# ML estimates (not first-principles results)

[ML-r²SCAN+rVV10] TlScSb2 (space group C2221): elastic constant (C66) = 25.0 GPa
[ML-r²SCAN] Mn6Te (space group C2/c): elastic constant (C66) = 43.2 GPa
[ML-r²SCAN] Co3Zr12B2C20 (space group Cmmm): elastic constant (C66) = 140.5 GPa
[ML-r²SCAN] Co3MnP4 (space group P2/m): elastic constant (C66) = 134.8 GPa